Machine-learning estimates, not calculations

Crystal, Case, Functional, Remark, Ε(+5/+3) measured down from the conduction band edge [eV]
baddeleyite-type HfO2, single P atom replacing O and Ba occupying one Hf site on neighbouring sites, surrogate HSE06, shallow levels aren't counted, 4.22